Rough figures, taken from calculations and perturbed at random

| crystal | space group | case | functional | remark | result |
|---|---|---|---|---|---|
| monoclinic HfO2 | P21/c | Ti on Hf's site next to Y on Hf's site | approximate HSE | - | binding energy (positive if they attract) (Ti_Hf(0) + Y_Hf(-1) → Ti_Hf–Y_Hf(-1)) 0.03 eV |
| C | Fd-3m | As on C's site next to S on C's site | approximate HSE | - | binding energy (positive if they attract) (As_C(+1) + S_C(+1) → As_C–S_C(+2)) -1.9 eV |
| α-quartz silica | - | Al_Si–N_O complex | approximate HSE | - | transition level above valence band (0/-1) 3.14 eV |
| monoclinic ordered Hf0.5Zr0.5O2 | Pc | Ga_Hf–Ta_Hf complex, alloy with ordered site occupancy | approximate HSE | the host may rearrange around Ga_Hf–Ta_Hf(+2); the host may rearrange around Ga_Hf(+1) | binding energy (positive if they attract) (Ga_Hf(+1) + Ta_Hf(+1) → Ga_Hf–Ta_Hf(+2)) 0.25 eV |
| monoclinic zirconia | - | V_Zr–H_i complex | approximate HSE | the host may rearrange around v_Zr–H_i(-5); v_Zr–H_i(-5) may not be converged; at or just beyond a band edge in HSE06 | transition level above valence band (-3/-5) 4.82 eV |
| 4H-silicon carbide | - | B_C–N_C complex | approximate HSE | - | binding energy (positive if they attract) (B_C(-1) + N_C(+1) → B_C–N_C(0)) 0.64 eV |
| β-silicon nitride | P63/m | Hf_Si–P_Si complex | approximate HSE | - | binding energy (positive if they attract) (Hf_Si(0) + P_Si(+1) → Hf_Si–P_Si(+1)) 0.21 eV |
| diamond-cubic germanium | - | C_Ge–C_Ge complex | approximate HSE | - | binding energy (positive if they attract) (C_Ge(0) + C_Ge(0) + 2 e⁻ → C_Ge–C_Ge(-2)) -0.84 eV |